Learned estimates of DFT results for known or invented materials (not first-principles results).

formula & method & remark & work of separation [J/m²] \\
\hline
Fm-3m BaO(100) on Pnna BiNbO4(010) & ML-r2SCAN+rVV10 & this method failed a lab check & 1.0 \\
Pnma TiSi(001) on Fd-3m Lu2Sn2O7(110) & ML-r2SCAN+rVV10 & this method failed a lab check & 1.8 \\
P63/mmc Er(0001) on R3m MoS2(0001) & ML-r2SCAN+rVV10 & this method failed a lab check & 1.8 \\
cubic AlAs (100) on orthorhombic BaTiO3 (010) & ML-r2SCAN+rVV10 & this method failed a lab check & 1.6 \\